Surrogate-model predictions

* Fm-3m VH2(111) on F-43m BeTe(111)A: ML-predicted r2SCAN+rVV10 (remark: this method failed a lab check: work of separation) work of separation 0.8 J/m^2
* ZrRu(100)/NaBr(100) junction: ML-predicted r2SCAN+rVV10 (remark: this method failed a lab check: work of separation) work of separation 0.8 J/m^2
* I41/amd Zr9S2(001) on Fm-3m Rh(100): ML-predicted r2SCAN+rVV10 work of separation 5.4 J/m^2
* AlGaAs2(001) [zincblende (100)]/NiO(100) junction: ML-predicted r2SCAN+rVV10 work of separation 1 J/m^2
* P-421m BaTe3(001) on R-3m NaTmS2(10-14): ML-predicted r2SCAN+rVV10 work of separation 0.4 J/m^2
* RbO(001)/MgTe2O5(110) junction: ML-predicted r2SCAN+rVV10 work of separation 0.5 J/m^2
* Cmcm Zr3AlN(001) on P42/nmc Nb4O5(201): ML-predicted r2SCAN+rVV10 work of separation 2.9 J/m^2
* P6/mmm VB2(10-11) on P4/mmm NbIr(101): ML-predicted r2SCAN+rVV10 work of separation 4.2 J/m^2
* Cu(111)/ThN(110) junction: ML-predicted r2SCAN+rVV10 work of separation 2.3 J/m^2
* monoclinic MoO2(10-1)/BeO(0001)A junction: ML-predicted r2SCAN+rVV10 (remark: this method failed a lab check: work of separation) work of separation 3.8 J/m^2
* Ce(111) in contact with rutile-structured IrO2(101): ML-predicted r2SCAN+rVV10 (remark: this method has passed no lab check, and failed one on pairs that react) work of separation 5.6 J/m^2
* F-43m InP(110) on I-42d MgGeAs2(001): ML-predicted r2SCAN+rVV10 work of separation 1.3 J/m^2
* ZrRu(100)/La2SiO5(100) junction: ML-predicted r2SCAN+rVV10 (remark: this method failed a lab check: work of separation) work of separation 1.9 J/m^2
* CoSi(100)/Cu2HgSiTe4(001) junction: ML-predicted r2SCAN+rVV10 (remark: this method failed a lab check: work of separation) work of separation 1.5 J/m^2
* MnAl(001)/BAs(110) junction: ML-predicted r2SCAN+rVV10 (remark: this method failed a lab check: work of separation) work of separation 2.7 J/m^2
* NdPt2(111)/LiO(0001) junction: ML-predicted r2SCAN+rVV10 (remark: this method failed a lab check: work of separation) work of separation 4.2 J/m^2
* PdTe(10-10)/FeRh(111) junction: ML-predicted r2SCAN+rVV10 work of separation 2.5 J/m^2
* MnO2(110)/KAuO2(010) junction: ML-predicted r2SCAN+rVV10 work of separation 0.6 J/m^2
* V3B4(001)/Sr3Sn2O7(100) junction: ML-predicted r2SCAN+rVV10 (remark: this method failed a lab check: work of separation) work of separation 1.6 J/m^2
* Co2FeAl(111)/TiIr3(111) junction: ML-predicted r2SCAN+rVV10 work of separation 4.1 J/m^2
* R3m KNO3(11-20) on F-43m ZnS(110): ML-predicted r2SCAN+rVV10 work of separation 0.3 J/m^2
* Pd(110)/Pd20Te7(11-20) junction: ML-predicted r2SCAN+rVV10 work of separation 2.9 J/m^2
* Pr2O2Te(101)/LuVO4(100) junction: ML-predicted r2SCAN+rVV10 work of separation 0.7 J/m^2
* MgCl2(0001)/BaSe3(100) junction: ML-predicted r2SCAN+rVV10 work of separation 0.1 J/m^2